{"formula": "melt-quenched amorphous 58.7Al2O3·25.4SiO2·15.9HfO2", "xc": "ML-r2SCAN with HSE06's shift", "remark": "a learned potential made the glass; this method failed a lab check", "estimated Tauc gap [eV]": 6.06}
{"formula": "Ir3ZnIn2", "sg": "P4/mmm", "case": "(102) surface", "xc": "ML-r²SCAN", "surface energy [J/m²]": 1.64}